| Crystal | Theory | Remark | Result |
|---|---|---|---|
| amorphous As27Al29S44 | ML-r²SCAN+rVV10 | a learned potential made the glass | density 3.12 g/cm^3 |
| Ti2In5 contact on GaN(0001) | ML-DFT (r2SCAN) | - | energy per unit interface area 0.69 J m-2 |